Estimated by a model fitted to DFT

Calculations on P4/mmm MnPt(001) on Fd-3m SrPd2(100) with ML-predicted r2SCAN+rVV10 yield an ideal work of separation (W_sep) of 3.13 J/m².
With ML-predicted r2SCAN+rVV10, we obtain for YPt₂ (110) [Fd3̄m] deposited on Si (110) [Fd3̄m] (remark: this method failed a lab check: work of separation) an ideal work of separation (W_sep) of 3.44 J/m².
Calculations on Pm-3m PrHg(110) on I4/mcm Co2B(101) with ML-predicted r2SCAN+rVV10 yield an ideal work of separation (W_sep) of 3 J/m².
With ML-predicted r2SCAN+rVV10, we obtain for Zr (101̄0) [P6₃/mmc] deposited on CuAl₂ (211) [I4/mcm] an ideal work of separation (W_sep) of 3.33 J/m².
With ML-predicted r2SCAN+rVV10, we obtain for NdPt₂ (110) [Fd3̄m] deposited on CuGaSe₂ (110) [I4̄2d] (remark: this method failed a lab check: work of separation) an ideal work of separation (W_sep) of 1.81 J/m².
Calculations on P42/nmc ZrO2(100) on Fm-3m CaS(100) with ML-predicted r2SCAN+rVV10 yield an ideal work of separation (W_sep) of 0.75 J/m².
With ML-predicted r2SCAN+rVV10, we obtain for Co (111) [Fm3̄m] deposited on NbO (100) [Pm3̄m] an ideal work of separation (W_sep) of 4.44 J/m².
Calculations on TiO₂ (100) [P4₂/mnm] deposited on KLuS₂ (101̄1) [R3̄m] with ML-predicted r2SCAN+rVV10 yield an ideal work of separation (W_sep) of 0.35 J/m².
With ML-predicted r2SCAN+rVV10, we obtain for FePd (001) [P4/mmm] deposited on HfW₂ (100) [Fd3̄m] an ideal work of separation (W_sep) of 5.33 J/m².
With ML-predicted r2SCAN+rVV10, we obtain for CdS (111)A [F4̄3m] deposited on MgI₂ (0001) [P3̄m1] an ideal work of separation (W_sep) of 0.27 J/m².
With ML-predicted r2SCAN+rVV10, we obtain for Ru (101̄1) [P6₃/mmc] deposited on AgI (110) [F4̄3m] (remark: this method failed a lab check: work of separation) an ideal work of separation (W_sep) of 1.4 J/m².
Calculations on HfMo₂ (111) [Fd3̄m] deposited on BeSe (110) [F4̄3m] with ML-predicted r2SCAN+rVV10 (remark: this method failed a lab check: work of separation) yield an ideal work of separation (W_sep) of 1.96 J/m².
With ML-predicted r2SCAN+rVV10, we obtain for Cs₂PbCl₆ (110) [Fm3̄m] deposited on LiCl (100) [Fm3̄m] an ideal work of separation (W_sep) of 0.21 J/m².
Calculations on Na₂Se (111) [Fm3̄m] deposited on BaWO₄ (001) [I4₁/a] with ML-predicted r2SCAN+rVV10 yield an ideal work of separation (W_sep) of 0.44 J/m².
With ML-predicted r2SCAN+rVV10, we obtain for Fm-3m Au(110) on C2/c BiVO4(010) (remark: this method failed a lab check: work of separation) an ideal work of separation (W_sep) of 0.71 J/m².
Calculations on Dy (0001) [P6₃/mmc] deposited on Hf₅Si₃ (101̄0) [P6₃/mcm] with ML-predicted r2SCAN+rVV10 yield an ideal work of separation (W_sep) of 3.03 J/m².
With ML-predicted r2SCAN+rVV10, we obtain for Mg₃P₂ (110) [Ia3̄] deposited on BAs (110) [F4̄3m] an ideal work of separation (W_sep) of 1.09 J/m².
With ML-predicted r2SCAN+rVV10, we obtain for V₃Sb (110) [Pm3̄n] deposited on Sb₂S₃ (100) [Pnma] (remark: this method failed a lab check: work of separation) an ideal work of separation (W_sep) of 4.02 J/m².
With ML-predicted r2SCAN+rVV10, we obtain for I4/mcm Hf2Si(001) on Fm-3m Ni(100) an ideal work of separation (W_sep) of 4.74 J/m².
With ML-predicted r2SCAN+rVV10, we obtain for MgPdF₆ (0001) [R3̄] deposited on ZnF₂ (101) [P4₂/mnm] an ideal work of separation (W_sep) of 0.28 J/m².
With ML-predicted r2SCAN+rVV10, we obtain for PdSb₂ (110) [Pa3̄] deposited on Si (111) [Fd3̄m] (remark: this method failed a lab check: work of separation) an ideal work of separation (W_sep) of 2.11 J/m².
With ML-predicted r2SCAN+rVV10, we obtain for Pnma TcP3(100) on P63mc GaN(10-10) an ideal work of separation (W_sep) of 2.44 J/m².
Calculations on GeTe (111) [Fm3̄m] deposited on MnO₂ (100) [P4₂/mnm] with ML-predicted r2SCAN+rVV10 yield an ideal work of separation (W_sep) of 0.94 J/m².
With ML-predicted r2SCAN+rVV10, we obtain for VN (100) [Fm3̄m] deposited on Ag (110) [Fm3̄m] an ideal work of separation (W_sep) of 1.38 J/m².